Machine-learning estimates, not calculations

ML-predicted r²SCAN+rVV10 gives R-3m B6As(01-12) on Pnnm FeAs2(001) a W_sep of 3.3 J/m^2.

ML-predicted r²SCAN+rVV10 gives TiO(20-1)/Ba3In2O6(001) (remark: this method failed a lab check: work of separation) a W_sep of 1.6 J/m^2.